Estimates from a network trained on simulations for known or invented materials (not simulated directly)

Sc3SmCaO7 [Cmm2] / ML-r2SCAN / hole Frohlich coupling 4.1
MgSn2As2O10 [P-31c] / ML-r2SCAN / hole Frohlich coupling 5.7